Estimated by a model fitted to DFT

cubic Nb3Pt(111)/cubic TaC(100) interface
functional: ML-estimated r2SCAN+rVV10
work of separation (WoS): 3.38 J/m^2

hexagonal TaSi2(0001)/monoclinic Bi2Se3O10(100) interface
functional: ML-estimated r2SCAN+rVV10
remark: this method failed a lab check: work of separation
work of separation (WoS): 2.36 J/m^2

cubic Co2MnGa(100)/tetragonal AgAlSe2(101) interface
functional: ML-estimated r2SCAN+rVV10
remark: this method failed a lab check: work of separation
work of separation (WoS): 1.94 J/m^2

orthorhombic YGe3(010)/hexagonal TaSi2(10-10) interface
functional: ML-estimated r2SCAN+rVV10
work of separation (WoS): 2.85 J/m^2